Predictions of a model fitted to DFT for known or invented materials (not calculations):

According to ML-HSE06 hybrid DFT, glassy As–Se–S (16 at.% As, 69 at.% Se and 15 at.% S) (remark: a learned potential made the glass) has a predicted band gap excluding tail states of 2.26 eV.
At the ML-HSE06 hybrid DFT level, glassy Si–As–Te–S (25 at.% Si, 6 at.% As, 42 at.% Te and 27 at.% S) (remark: a learned potential made the glass) shows a predicted band gap excluding tail states of 2.05 eV.
At the ML-r2SCAN meta-GGA level, glassy Ge-Mg-O-N (cation ratio Ge:Mg = 66:34, N/(N+O) = 0.07) (remark: a learned potential made the glass) shows a predicted gap with tail states of 3.11 eV.
At the ML-r2SCAN+D3 level, glassy Ge–As–Te (4 at.% Ge, 52 at.% As and 44 at.% Te) (remark: a learned potential made the glass) shows a predicted band gap excluding tail states of 1.06 eV.